Rough figures, taken from calculations and perturbed at random

When Cl on the S sublattice with C at a site normally held by S as its nearest neighbour in 2H-MoS2 is calculated with approximate HSE06, the defect-pair binding energy for C_S(-1) + Cl_S(0) → C_S–Cl_S(-1) is 0.78 eV. We ran approximate HSE06 on substitutional F on the O site next to one Zr atom in place of a host Y atom in cubic Y2O3 in Ia-3 and found that its binding energy (attraction positive) for F_O(+1) + Zr_Y(+1) → F_O–Zr_Y(+2) is -0.16 eV.